Calculated results with some random noise added

Calculations on the Ta_Hf-N_i complex in baddeleyite-type HfO2 with approximate HSE06 (remark: Ta_Hf–N_i(-2) can rearrange into a lower defect; Ta_Hf–N_i can rearrange into a lower defect) yield a transition level above valence band (-2/-3) of 5.39 eV.